# Values estimated by a neural network for materials that may not exist

gallium arsenide (001) covered by dinickel boride was studied in ML-r2SCAN with HSE06 band edges (remark: this method failed a lab check), where its electron barrier equals 0.70 eV.